ML estimates (not simulated directly)

ML-r2SCAN with HSE06 band edges gives Te vacancy in Mg3BeTe4 [Pmn21] (in the growth that favours it most) (remark: further charges may be stable) a formation energy (charge +1, Fermi level at VBM) of 1.27 eV.

ML-r2SCAN with HSE06 band edges gives Zr at the Al position (ZrAl) in triclinic BaAl2Si2O7Cl2 [No. 2] (in the growth regime where the defect forms most readily) (remark: further charges may be stable) a formation energy (charge +1, Fermi level at VBM) of -2.45 eV.

ML-r2SCAN+rVV10 with HSE06 band edges gives interstitial As (As(i)) in orthorhombic ordered AlAs0.25P0.75 [No. 46] (in the growth regime where the defect forms most readily) (remark: further charges may be stable) a formation energy (charge +1, Fermi level at VBM) of 2.41 eV.

ML-r2SCAN with HSE06 band edges gives La at the Cs position (LaCs) in rhombohedral CsNaCN2 [No. 146] (in the growth regime where the defect forms most readily) (remark: further charges may be stable) a formation energy (charge +1, Fermi level at VBM) of -0.10 eV.

ML-r2SCAN+rVV10 with HSE06 band edges gives O on As's site in CdAlAsS [R3m] (in the growth that favours it most) (remark: further charges may be stable) a formation energy (charge +1, Fermi level at VBM) of 1.74 eV.

ML-r2SCAN with HSE06 band edges gives a vacancy on the In sublattice (VIn) in triclinic PdIn2SiSe6 [No. 1] (in the growth regime where the defect forms most readily) (remark: further charges may be stable) a formation energy (charge +1, Fermi level at VBM) of 1.44 eV.

ML-r2SCAN with HSE06 band edges gives interstitial Li in Li10Se4S13 [Cm] (in the growth that favours it most) (remark: further charges may be stable) a formation energy (charge +1, Fermi level at VBM) of -0.71 eV.

ML-r2SCAN with HSE06 band edges gives a vacancy on the P sublattice (VP) in tetragonal zinc silicon phosphide [No. 122] (in the growth regime where the defect forms most readily) (remark: further charges may be stable) a formation energy (charge +1, Fermi level at VBM) of 1.61 eV.

ML-r2SCAN with HSE06 band edges gives Zr on Sr's site in SrZr4(PO4)6 [R-3] (in the growth that favours it most) (remark: further charges may be stable) a formation energy (charge +1, Fermi level at VBM) of -0.39 eV.

ML-r2SCAN with HSE06 band edges predicts that S at the As position (SAs) in tetragonal holmium arsenate [No. 141] (in the growth regime where the defect forms most readily) (remark: further charges may be stable) has a formation energy (charge +1, Fermi level at VBM) of -3.05 eV.

ML-r2SCAN with HSE06 band edges predicts that Cr at the Zn position (CrZn) in tetragonal Mg2Zn3SeS4 [No. 119] (in the growth regime where the defect forms most readily) (remark: further charges may be stable) has a formation energy (charge +1, Fermi level at VBM) of -0.37 eV.

ML-r2SCAN with HSE06 band edges predicts that the H interstitial (H(i)) in monoclinic lithium orthoantimonate [No. 13] (in the growth regime where the defect forms most readily) (remark: further charges may be stable) has a formation energy (charge +1, Fermi level at VBM) of -2.11 eV.

ML-r2SCAN with HSE06 band edges predicts that N at the O position (NO) in triclinic Pr5Si2O8(SeO3)3F [No. 2] (in the growth regime where the defect forms most readily) (remark: further charges may be stable) has a formation energy (charge +1, Fermi level at VBM) of 2.36 eV.

ML-r2SCAN with HSE06 band edges predicts that N at the O position (NO) in monoclinic LuY3O6 [No. 5] (in the growth regime where the defect forms most readily) (remark: further charges may be stable) has a formation energy (charge +1, Fermi level at VBM) of 0.60 eV.

ML-r2SCAN with HSE06 band edges gives Bi vacancy in Cu3BiSe3 [Pnma] (in the growth that favours it most) (remark: further charges may be stable) a formation energy (charge +1, Fermi level at VBM) of 1.49 eV.

ML-r2SCAN with HSE06 band edges predicts that Li at the Zn position (LiZn) in monoclinic Zn2MoO4(TeO3) [No. 4] (in the growth regime where the defect forms most readily) (remark: further charges may be stable) has a formation energy (charge +1, Fermi level at VBM) of 1.03 eV.